compound; theory; segregation free energy at grain boundaries (ΔF_seg) [eV]
solid solution of phosphorus in copper at a temperature of 550 K; ML-r2SCAN; -0.87